# Learned estimates of DFT results for materials that may not exist

Formula, Space group, Theory, Result
V3Te4, P63/m, ML-DFT-r2SCAN, average linear thermal expansion coefficient at 300 K 15 ×10⁻⁶ K⁻¹
K2ZnTe2, Immm, ML-DFT-r2SCAN, "isotopically pure average lattice thermal conductivity at 300 K (r2SCAN, BTE) 1.1 W/m·K"
Al5BO5, P3, "ML-r2SCAN, quasi-harmonic to first order", average linear CTE at 300 K (r2SCAN) 3 ×10⁻⁶ K⁻¹
RuB2/InGaP2(110) interface, -, ML-DFT-r2SCAN, interfacial energy per unit area (γ_int) 1.3 J/m^2
Tm/ZnO(0001) interface, -, ML-DFT-r2SCAN, interfacial energy per unit area (γ_int) -7.1 J/m^2
Th3OsH4O4, P63mc, ML-DFT-HSE06, estimated energy gap 0.9 eV
NaAlSi3AuSN5, P1, ML-DFT-HSE06, estimated energy gap 3.1 eV
La2Pd2O5, P42/m, ML-DFT-r2SCAN, average linear thermal expansion coefficient at 300 K 8 ×10⁻⁶ K⁻¹